Machine-learning estimates, not calculations

- rock-salt MgO (100) covered by CsCl-type NdCd (100): estimated r²SCAN+rVV10 (remark: this method failed a lab check: work of separation) work of separation 0.78 J/m²